## intermetallic BaRhIn$_{4}$ (Pmma)
ML-r²SCAN results
Im ε$_{inter}$ at ħω = 3 eV: 12.6

## yttrium gold actinium sulfide Y$_{4}$AuAcS$_{2}$ (P2/m)
ML-r²SCAN results
Im ε$_{inter}$ at ħω = 3 eV: 6.05

## intermetallic Sr$_{5}$Ca$_{5}$Ga$_{8}$Sn$_{2}$ (P4/mmm)
ML-r²SCAN results
Im ε$_{inter}$ at ħω = 3 eV: 8.6

## Ti6AgGe3Ru2 (P2/m)
ML-r²SCAN results
Im ε$_{inter}$ at ħω = 3 eV: 17.6

## Ti$_{5}$Si$_{2}$As (I4/mcm)
ML-r²SCAN results
Im ε$_{inter}$ at ħω = 3 eV: 13.2

## Ca3PtCu (Pmmn)
ML-r²SCAN results
Im ε$_{inter}$ at ħω = 3 eV: 5.78

## Fe4TbSb12 (Im-3)
ML-r²SCAN results
Im ε$_{inter}$ at ħω = 3 eV: 26.7

## niobium copper vanadium germanide NbCuVGe (Pmmm)
ML-r²SCAN results
Im ε$_{inter}$ at ħω = 3 eV: 16.8

## barium platinum germanide BaPt$_{4}$Ge$_{2}$ (P4$_{2}$/mnm)
ML-r²SCAN results
Im ε$_{inter}$ at ħω = 3 eV: 12.4

## Sc$_{2}$VCBi (P4/mmm)
ML-r2SCAN+rVV10 results
Im ε$_{inter}$ at ħω = 3 eV: 14.6

## titanium aluminum nitride Ti$_{2}$AlN (C2/m)
ML-r²SCAN results
Im ε$_{inter}$ at ħω = 3 eV: 13.5

## thulium molybdenum nitride TmMoN$_{2}$ (Pnma)
ML-r²SCAN results
Im ε$_{inter}$ at ħω = 3 eV: 12.4

## Zr$_{5}$Ga$_{6}$Cu$_{4}$Ge$_{4}$B$_{6}$ (P4/mbm)
ML-r²SCAN results
Im ε$_{inter}$ at ħω = 3 eV: 18.4

## iron thorium nitride FeThN$_{2}$ (P4/mmm)
ML-r²SCAN results
Im ε$_{inter}$ at ħω = 3 eV: 8.1

## Nb2Co2Ni (P4/mbm)
ML-r²SCAN results
Im ε$_{inter}$ at ħω = 3 eV: 28.7

## titanium cobalt silicide TiCo$_{2}$Si$_{2}$ (I4/mmm)
ML-r²SCAN results
Im ε$_{inter}$ at ħω = 3 eV: 12.8

## intermetallic Sr$_{2}$Mg$_{3}$Zn (R$\bar{3}$m)
ML-r²SCAN results
Im ε$_{inter}$ at ħω = 3 eV: 4.60

## SrAg2Ga (P-1)
ML-r²SCAN results
Im ε$_{inter}$ at ħω = 3 eV: 6.56

## zirconium platinum tin antimonide ZrPt$_{2}$SnSb (P4mm)
ML-r²SCAN results
Im ε$_{inter}$ at ħω = 3 eV: 15.9

## intermetallic Y$_{6}$Mg$_{5}$Sn (Cmmm)
ML-r²SCAN results
Im ε$_{inter}$ at ħω = 3 eV: 11.2

## nickel gold germanide NiAuGe$_{2}$ (P2$_{1}$/m)
ML-r²SCAN results
Im ε$_{inter}$ at ħω = 3 eV: 15.8

## intermetallic Fr$_{6}$Ti$_{10}$Ga$_{25}$Os$_{6}$ (P$\bar{4}$)
ML-r²SCAN results
Im ε$_{inter}$ at ħω = 3 eV: 16.0

## zirconium manganese antimonide Zr$_{6}$MnSb$_{2}$ (R$\bar{3}$)
ML-r²SCAN results
Im ε$_{inter}$ at ħω = 3 eV: 14.0

## Ni6InP5 (C2/m)
ML-r²SCAN results
Im ε$_{inter}$ at ħω = 3 eV: 11.2

## intermetallic Y$_{2}$PdIn$_{3}$ (Pmm2)
ML-r²SCAN results
Im ε$_{inter}$ at ħω = 3 eV: 12.6

## intermetallic NiCuIn$_{2}$ (Cmme)
ML-r²SCAN results
Im ε$_{inter}$ at ħω = 3 eV: 15.0

## scandium titanium boride ScTiB$_{4}$ (Immm)
ML-r²SCAN results
Im ε$_{inter}$ at ħω = 3 eV: 13.5

## Y3Hf2U4Ni27 (P3m1)
ML-r²SCAN results
Im ε$_{inter}$ at ħω = 3 eV: 18.8

## intermetallic Ba$_{3}$Ga$_{8}$ (Immm)
ML-r²SCAN results
Im ε$_{inter}$ at ħω = 3 eV: 15.4

## Mn2Sn (P63/mmc)
ML-r²SCAN results
Im ε$_{inter}$ at ħω = 3 eV: 12.4

## intermetallic HfMg$_{2}$Tm (Cmcm)
ML-r²SCAN results
Im ε$_{inter}$ at ħω = 3 eV: 11.4

## Hf2CoCuGa4 (Amm2)
ML-r²SCAN results
Im ε$_{inter}$ at ħω = 3 eV: 17.6